In place of calculations or measurements, all entries below give a machine-learned model's estimate of what the named method would yield. Some random noise has been added.

If ML-estimated r2SCAN is used for W(110) bonded to tungsten carbide-structured TaN(101̄0) with H impurities at 7.1e14 cm⁻² in between (remark: not checked against measurements), the resulting work of separation (relaxed separated slabs minus the joined interface, per unit area, with the impurity on its preferred side) is about 1.2 J/m2.
Checked the ML-estimated HSE06 cluster binding energy (isolated neutral vacancy and dopants minus the neutral cluster) for a monovacancy with one P and two C substituted in its first shell in diamond cubic silicon (#227) and got about 2.6 eV.
The ML-estimated HSE06 number for the association energy (positive = bound) for neutral pair from neutral constituents of Nbᵢ-S_O in anatase titanium dioxide (I4₁/amd) is 0.43 eV.
ML-estimated HSE06 predicts the binding energy (positive if they attract) (between neutral defects) for the nitrogen-iron pair (N_{O}–Fe_{Si}) in HfSiO4 (I4_1/amd, #141) to be 1.99 eV.
Based on ML-estimated HSE06, the association energy (positive means attraction) for neutral pair from neutral constituents for Cu on Si's site next to Fe on Ge's site in zinc-blende SiGe (F-43m, an ordered alloy) is estimated at 0.8 eV.
Density functional theory with ML-estimated HSE06 puts the binding energy (energy released when two neutral defects form a neutral pair) for WS₂ monolayer with the Ta adatom sitting right next to the Sb-on-W substitution at 5.9 eV.
Our ML-estimated HSE06 estimate of the trap binding energy (last interstitial only, all species neutral, positive if trapped) for diamond-cubic Ge (Fd-3m, #227) containing an extra N atom between lattice sites attached to a monovacancy with four N substituted in its first shell is about 2.6 eV.
ML-estimated HSE06 binding energy of the complex (neutral defects, isolated defects minus complex) for molybdenum at the boron position next to sulfur at the nitrogen position in hexagonal BN: 3.1 eV.
For a substitutional Si atom at the Ge(111) face beneath a layer of Na (remark: an idealized interface), the ML-estimated r2SCAN segregation energy per dopant atom is -0.27 eV.
This section concerns a nearest-neighbor C_{As}–Hf_{Ga} pair in CuAu-I ordered In0.5Ga0.5As (alloy with ordered site occupancy), whose E_bind for neutral pair from neutral constituents (energy cost of separating the pair) in ML-estimated HSE06 is 1.5 eV.
The ML-estimated HSE06 result for the binding energy (positive if they attract) (between neutral defects) of the Al-Fe pair (Al<sub>Ge</sub>–Fe<sub>Ge</sub>) in zinc-blende SiGe (an ordered alloy) is 0.52 eV.
